P_Ga in Ga1 Na6 P3 (space group No. 2) was studied in ML-DD-RSH-CAM (remark: further charges may be stable), where its acceptor ionization energy (0/-1) equals 1.83 eV. N on O's site in SiO3 (space group P21/m) was studied in ML-DD-RSH-CAM (remark: further charges may be stable), where its acceptor ionization energy (0/-1) equals 5.72 eV.